Estimates for ideal, clean interfaces

crystal & functional & remark & work of separation [J/m^2] \\
\hline
NiAl(110) coating on MoO$_3$(100) (molybdite structure) & ML-predicted r2SCAN+rVV10 & this method failed a lab check: a work of adhesion's change between two substrates & 1.33 \\
P4/mmm BaNb4O6(001) on Fd-3m Si(100) & ML-predicted r2SCAN+rVV10 & this method failed a lab check: work of separation & 1.38 \\
Pm-3n V3Ge(110) on Pm-3m YMg(110) & ML-predicted r2SCAN+rVV10 & - & 2.82 \\
TiN(001) on Li-ended LiAlO2(101) (γ-LiAlO2 structure) & ML-predicted r2SCAN+rVV10 & this method failed a lab check: a work of adhesion's change between two substrates & 0.72 \\
cubic HfN(100)/HfO$_2$(001) [Pbca] interface & ML-predicted r2SCAN+rVV10 & this method failed a lab check: work of separation & 2.1 \\
R-3m KDyS2(10-14) on Ibam SiSe2(010) & ML-predicted r2SCAN+rVV10 & - & 0.27 \\
rhombohedral Pt$_3$Te$_4$(0001)/hexagonal perovskite Ba$_5$Nb$_4$O$_{15}$(0001) interface & ML-predicted r2SCAN+rVV10 & this method failed a lab check: work of separation & 0.36 \\
monoclinic Ta$_2$Se$_3$(10$\bar{1}$)/hexagonal Ti$_3$Se$_4$(10$\bar{1}$0) interface & ML-predicted r2SCAN+rVV10 & - & 1.3 \\